NiSnO₃ [R-3] by ML-r2SCAN+U and HSE06 -> ε∞ 4.2
gold(001)/lithium gallate (010) (β-NaFeO2 structure) interface by ML-r2SCAN+rVV10 (remark: this method failed a lab check) -> work of separation (WoS) 1.0 J m⁻²
SiSbF₇ [R3m] by ML-r2SCAN+rVV10 -> enthalpy of formation -3.0 eV atom⁻¹
TbZr₂ [P6/mmm] by ML-r²SCAN (remark: 4f levels left out) -> predicted band gap 0.0 eV
CaZr0.25Hf0.75O3/BaTiO3 on Sr0.5Pb0.5Zr0.5Sn0.5O3(001) by an ML model of a dielectric-dependent hybrid + SOC (remark: this method failed a lab check) -> conduction-band offset (BaTiO₃ minus CaZr₀.₂₅Hf₀.₇₅O₃) -2.5 eV
zinc selenide (110)/yttrium dicarbide interface by ML-r2SCAN with HSE06 band edges (remark: this method failed a lab check) -> electron injection barrier 0.5 eV
hafnium silicate (100)/copper aluminum diselenide (101) by ML-r2SCAN+rVV10 (remark: this method failed a lab check) -> work of interfacial separation 0.8 J m⁻²
Sc₈MoB₁₂O₃ [P-3m1] by ML-HSE06 -> predicted band gap 0.0 eV
KCO₂N₅ [P2₁/c] by ML-r²SCAN -> modulus of rigidity (G) 7 GPa
Sr3Ir2O7 [R-3m], (11-20) surface by ML-r²SCAN -> electron work function 4.3 eV
Ta(PO₃)(O₂) [Cc] by ML-r²SCAN -> electronic contribution to the dielectric constant from r2SCAN 3.5
Sc₅ZnGa₄Co₈Cu [I4/mmm] by ML-r²SCAN -> plasma energy ħω_p 2.6 eV
Mg₂RhCuGa₄ [R-3m] by ML-r²SCAN -> bulk modulus B 94 GPa
Mg₁₅SnTe₁₆ [I-43m] by ML-r²SCAN -> isotopically pure average lattice thermal conductivity at 300 K (r2SCAN, BTE) 4 W/(m K)
AgHg₂GaS₄ [I-42m], Mn_Ga by ML-HSE06 (remark: further charges may be stable) -> (0/-1) thermodynamic transition level above the valence band edge 0.4 eV
ErBiO₃ [Pnma] by ML-r2SCAN+U and HSE06 -> static εr 30
CaHf gate on amorphous zirconia, interfacial oxygen 4.5 nm⁻² by ML-r²SCAN (remark: a learned potential made the glass; this method failed a lab check) -> effective work function 3.5 eV
Mg₂Nb₂O₇ [C2/m] by ML-r²SCAN (remark: without LO-TO splitting) -> maximum zone-center phonon frequency (no LO-TO splitting) 936 cm⁻¹
C₁₅H₁₃Br₄NO₄ [P-1] by ML-r²SCAN -> electronic contribution to the dielectric constant from r2SCAN 3.0
TiPtGe [F-43m], As_Ge, in the growth that favours it most by ML-r2SCAN with HSE06 band edges (remark: further charges may be stable) -> formation energy with the Fermi level at midgap 0.1 eV
CuZn(110) on IrO2(110) (rutile structure) by ML-r2SCAN+rVV10 (remark: this method failed a lab check) -> work of separation (WoS) 2.4 J m⁻²
ZnGaAsTe (102) [I2₁2₁2₁] by ML-r²SCAN -> ionisation energy 5.3 eV
As₄AlK₅ [P-1] by ML-r2SCAN+rVV10 -> enthalpy of formation -0.6 eV atom⁻¹
Nb₂VW₆Au₃O₃₃ [P-6] by ML-HSE06 -> predicted band gap 2.3 eV
monolayer germanium monosulfide supported on copper(110) by ML-r2SCAN+rVV10 -> rigid work of separation 1.7 J m⁻²
ordered Sr₁.₅Ca₁.₅TaSb₂P₂ [P1] by ML-HSE06 -> predicted band gap 0.8 eV
amorphous Al28Ca72 at 2.437 g/cm³ by ML-r2SCAN+rVV10 (remark: a learned potential made the glass) -> elastic modulus 33 GPa
Mg₂VN₃ [P-1], paired Mg-on-V and V-on-Mg antisites, charge: 0 by ML-r²SCAN -> energy cost of swapping two nearby atoms 2.9 eV
Ba₂Ti₁₀Co₂Mo₂O₃₁ (011) [P2/m] by an ML model of the study of adsorption in HSE06 (starting from r2SCAN's structures) -> ΔE_ads(H₂O) at the HSE06 level -1.0 eV
KPt2In [I-42d], neutral In vacancy, In-rich by ML-r²SCAN -> E_form 2.3 eV
ordered CdSe₀.₇₅S₀.₂₅ [Pmn2₁], N_Se by an ML model of the study of a defect (r2SCAN+rVV10, against HSE06's band edges) (remark: further charges may be stable) -> defect formation energy for a midgap Fermi level, minimized over the allowed atomic chemical potentials 3.0 eV
amorphous Sr55Lu45 oxide by ML-r²SCAN (remark: a learned potential made the glass) -> static dielectric constant 14